orthorhombic In7AlP8 (Amm2), (001) face | ML-r²SCAN | surface formation energy 0.9 J/m²